Rough figures, taken from calculations and perturbed at random

approximate DFT-HSE06 predicts that a defect pair of lithium at the aluminum position and the hydrogen interstitial in wurtzite aluminum nitride has a (0/-) thermodynamic transition level above the valence band edge of 1.65 eV.

approximate DFT-HSE06 gives a defect pair of silicon at the hafnium position and titanium at the hafnium position in m-hafnium dioxide (remark: some electrons of Si_Hf–Ti_Hf(-3) may be the host's own) a (2-/3-) thermodynamic transition level above the valence band edge of 4.7 eV.